Learned estimates of DFT results for known or invented materials (not first-principles results)

Ag<sub>2</sub>Ca<sub>2</sub>S<sub>3</sub> (C2/c) | ML-r2SCAN shifted to the HSE06 gap | direct absorption onset at α = 10 μm⁻¹ 3.5 eV
Cs<sub>2</sub>Rb<sub>2</sub>Sr<sub>2</sub>IBrCl<sub>6</sub> (Pmm2) | ML-r2SCAN+rVV10 shifted to the HSE06 gap | direct absorption onset at α = 10 μm⁻¹ 6.4 eV
RbGaS<sub>2</sub> (I4/mcm) | ML-r2SCAN+rVV10 shifted to the HSE06 gap | direct absorption onset at α = 10 μm⁻¹ 4.7 eV
TlBeScS<sub>3</sub> (Cmcm) | ML-r2SCAN shifted to the HSE06 gap | direct absorption onset at α = 10 μm⁻¹ 3.6 eV
ZnMn<sub>2</sub>Si<sub>4</sub>O<sub>12</sub> (C2) | ML-r2SCAN+U shifted to the HSE06 gap | direct absorption onset at α = 10 μm⁻¹ 4.2 eV
BaSrMnO4 (I4mm) | ML-r2SCAN+U shifted to the HSE06 gap | direct absorption onset at α = 10 μm⁻¹ 2.8 eV
Cu(VF6)2 (P-1) | ML-r2SCAN+rVV10 shifted to the HSE06 gap | direct absorption onset at α = 10 μm⁻¹ 4.4 eV
Tl2BeSiTe4 (I-42m) | ML-r2SCAN shifted to the HSE06 gap + SOC | direct absorption onset at α = 10 μm⁻¹ 1.8 eV
Cs2KYH6 (P4/mmm) | ML-r2SCAN shifted to the HSE06 gap + SOC | direct absorption onset at α = 10 μm⁻¹ 4.2 eV
CoMn<sub>2</sub>V<sub>3</sub>(AsO<sub>4</sub>)<sub>6</sub> (P1) | ML-r2SCAN+U shifted to the HSE06 gap | direct absorption onset at α = 10 μm⁻¹ 2.6 eV
Fr3EuSb2O6 (P-3m1) | ML-r2SCAN shifted to the HSE06 gap | direct absorption onset at α = 10 μm⁻¹ 3.1 eV
Bi<sub>2</sub>PdHfSe<sub>6</sub> (P2<sub>1</sub>/c) | ML-r2SCAN shifted to the HSE06 gap | direct absorption onset at α = 10 μm⁻¹ 1.5 eV